# Neural-network predictions

1. BaP2Se6Zn (P21, no. 4): ML-r2SCAN predicted band gap 2.3 eV
2. rhombohedral alumina(01-12) on a trigonal calcium iodide (0001) substrate: ML-r²SCAN+rVV10 (remark: this method failed a lab check) work of separation 0.3 J/m²
3. hexagonal ZrNi3(0001) on a cubic LaNi2(111) substrate: ML-r²SCAN+rVV10 (remark: this method failed a lab check) work of separation 3.2 J/m²
4. α-Ti(HAsO4)2·H2O: ML-HSE06 predicted band gap 5.0 eV